Rough figures, taken from calculations and perturbed at random

| Formula | Symmetry | Case | Theory | Remark | Result |
|---|---|---|---|---|---|
| alpha-Al2O3 | R-3c | Zn-on-Al substitution with the Mg_Al substitutional defect as its nearest neighbour | approximate HSE06 | - | binding energy with pair and constituents neutral 0.02 eV |
| w-AlN | - | single S atom replacing N paired with Zr at a site normally held by Al at nearest-neighbour distance | approximate HSE06 | - | complex binding energy with E_F at the valence band's top -0.57 eV |
| zircon, ZrSiO4 | - | Cl_O with a neighbouring V_O in charge state +3 | approximate r2SCAN | - | migration barrier (in all three dimensions) 3.28 eV |
| polar orthorhombic HfO2 | Pca21 | C replacing an O atom paired with substitutional Si on the Hf sublattice | approximate HSE06 | - | reaction energy gain for C_O(-2) + Si_Hf(0) → C_O–Si_Hf(-2) 1.25 eV |
| monoclinic ZrO2 | - | Si_Zr substitutional defect and Ti on the Zr sublattice side by side | approximate HSE06 | - | binding energy for Si_Zr(0) + Ti_Zr(-1) → Si_Zr–Ti_Zr(-1) 0.38 eV |
| β-Ga2O3 | C2/m | complex of beryllium at a gallium site and titanium substituting for gallium | approximate HSE06 | - | thermodynamic +1/0 level above the valence band 0.68 eV |
| silicon | - | nearest-neighbor pair of Te in place of one Si atom and N replacing a Si atom | approximate HSE06 | - | binding energy (positive if they attract) (between neutral defects) 2.35 eV |
| 4H-SiC | - | Al_Si-V_C pair | approximate HSE06 | - | equilibrium binding energy at mid-gap 1.41 eV |
| α-quartz SiO2 | P3221 | B occupying one Si site and N on the O sublattice on neighbouring sites | approximate HSE06 | - | 0/-1 level relative to the VBM 3.85 eV |
| wurtzite ZnO | - | F_O-Sn_Zn complex | approximate HSE06 | - | binding energy (positive if they attract) (between neutral defects) 1.23 eV |
| rhombohedral perovskite LaAlO3 | - | substitutional N on the O sublattice next to a vacancy on the O site | approximate HSE06 | - | binding energy (positive if they attract) (between neutral defects) 2.25 eV |
| bulk 2H-WSe2 | - | Nb on W's site next to a vacancy of W | approximate HSE06 | - | (-2/-3) level measured from the valence band maximum 1.1 eV |
| anatase (TiO2) | - | complex of a missing Ti atom and interstitial H | approximate HSE06 | the host may rearrange around v_Ti(0) | equilibrium binding energy at mid-gap 0.76 eV |
| In0.5Ga0.5As, with In and Ga in alternate (001) planes (the real alloy is mostly random) | - | Te_As-V_In pair | approximate HSE06 | - | energy of the 0/-1 transition above the valence band top 0.38 eV |
| ZnTe | - | Sb interstitial, q = -1, zinc-blende | approximate r2SCAN | The final single points moved r2SCAN's barrier by +0.14 eV, so it depends on the k-points, or on which electronic state a run finds | long-range migration barrier (in all three dimensions) 0.3 eV |
| zinc-blende GaAs | F-43m | single In atom replacing Ga directly beside a single Ga vacancy | approximate HSE06 | In_Ga–v_Ga can rearrange into a lower defect; v_Ga can rearrange into a lower defect | binding energy with pair and constituents neutral 0.47 eV |